Approximate values from a learned model for real and hypothetical materials.

[ML-r²SCAN+rVV10] HgTaCl4 (2L) (remark: this method failed a lab check): work of separation W_sep = 0.223 J/m2
[ML-r²SCAN+rVV10] bilayer Nb3RhSe8 (remark: this method failed a lab check): work of separation W_sep = 0.356 J/m2
[ML-r²SCAN+rVV10] Ta2Te (2L) (remark: this method failed a lab check): work of separation W_sep = 0.524 J/m2
[ML-r²SCAN+rVV10] ZnTe3 (2L) (remark: this method failed a lab check): work of separation W_sep = 0.352 J/m2